These calculated values have been blurred a little, so none is exact.

Approximate PBE0 | the N-W pair (NO–WHf) in ordered Hf0.5Zr0.5O2 (Pc, No. 7, long-range-ordered alloy) (remark: the host may rearrange around N_O–W_Hf(+7); N_O–W_Hf(+7) may not be converged; N_O–W_Hf(+5) may not be converged; a level of N_O–W_Hf may be missing) | trap level Et − Ev (7+/5+) | 1.89 eV
The approximate r²SCAN with hybrid band edges prediction for the valence band offset (barrier for holes) of an a-Mg0.6Sc0.4O1.2 gate dielectric on GaN (remark: a learned potential made the glass) is about 1.15 eV.
In the approximate r²SCAN description of the F-Sc pair (FO–ScHf) in monoclinic HfO2, the E(d = 4.77 Å) − E(nearest pair) for q = 0 (lowest found) is 0.07 eV.
Applied to vacancy-assisted diffusion of substitutional Si on Ag sites in Ag (Fm-3m, No. 225, fcc), approximate r²SCAN gives the activation energy for diffusion (Ea) as 1.33 eV.
For the substitutional impurity energy in the bulk of the germanium, referenced to the principal interfacial site for thallium substituted for germanium or silicon at the interface of Ge grown on Si(110) (1.59×10¹⁴/cm²), the approximate HSE value is 0.00 eV.
The approximate r²SCAN with HSE06 band edges number for the electron Schottky barrier of Be4B on top of AlGaN2(10-10) (remark: this method failed its lab check) is 1.61 eV.
We report the approximate HSE peak energy of the highest guest-atom jump for vacancy-assisted diffusion of substitutional As on N sites in Si3N4 (P63/m, No. 176, β-phase, singly positive) as 4.3 eV.
If you need the upper bound for the barrier height of long-range 3-D migration for P migration by the vacancy mechanism in TiSi2 (Fddd, C54, on Si's site, paired with a vacancy of Si), approximate r²SCAN gives about 0.89 eV.
For N in place of Ge or Si at the interface of Si0.5Ge0.5 on Si(110) (1.19×10¹⁴ per cm²) (remark: another sort of site lies lower; the alloy is an ordered stand-in), the energy at the Si site in bulk Si0.5Ge0.5 relative to the main interface site at the approximate r²SCAN level of theory is about 0.08 eV.
Approximate r²SCAN trap level Et − Ev (+/3-) for the C-N pair (CO–NO) in monoclinic HfO2 (P21/c, No. 14) (remark: a level of C_O–N_O may be missing): 3.17 eV.
Based on approximate r²SCAN, the solute energy relative to the main interface site (substituted for Al, second atomic layer on the In0.5Al0.5As side) for Mn_Al or Mn_In at the In0.5Al0.5As/InP(001) interface (1.43×10¹⁴/cm²) is estimated at about 0.02 eV.
Result for Sb_Si at the a-Ni0.50Si0.50/Si contact (plane 5, site 3, 4 Si neighbours, sample 4), approximate r²SCAN (VASP, relaxed, k points: 6, spin orbit: False) level, bulk-to-site segregation energy: about -0.61 eV.
For In4Sn3O12(01-1) grown on SrMg2N2(0001), approximate r²SCAN+rVV10 with HSE06 band edges gives the VBM of In4Sn3O12 relative to SrMg2N2 as -2.62 eV.
Density functional theory with approximate PBE0 puts the complex binding energy for (N_O-V_Zn)′′ formed from N_O^{×} + V_Zn′′ (positive if bound) for the N-vacancy pair (NO–VZn) in indium gallium zinc oxide (InGaZnO4) (P2/m, No. 10, long-range-ordered alloy) (remark: N_O–v_Zn can rearrange into a lower defect) at about 0.1 eV.
